Estimates, from a fitted model

ML-estimated low-frequency dielectric constant
double perovskite calcium orthotellurate: 13
Ca1.4Tb0.6CoO4: 17
Ba4La3FeO10: 27
Ba2TeRu2O7: 21
Mg0.95Zn0.05V2O6: 12
BTe$_4$Sb [P4$_2$/mnm, #136]: 20
Mn4SrNb4O15: 32
LiCo$_2$Sb$_3$O$_{10}$: 13
La$_2$NiS$_4$: 23
Ca2WNi2O7: 15
Ba$_2$Ti$_3$P$_4$Cl$_4$: 21
LiHf2P3O12: 9
Cs$_{0.03}$K$_{0.97}$Cl: 4.8
LiNbS$_3$ [Amm2, #38]: 25
Pr$_3$NdWO$_9$: 23
HoTeO4: 14
H$_3$GaO$_3$: 8
Sr5Ta3.6Nb0.4O15 [P-3m1]: 35
K$_2$Ag$_4$Cu$_3$N$_{12}$O$_{24}$: 6.1
DyAuO$_3$: 12
LiMgGaN$_2$: 14
Mg$_2$ZnTeO$_6$: 11
Co2PtO4: 10
KAlBi$_2$Mo$_4$O$_{17}$: 22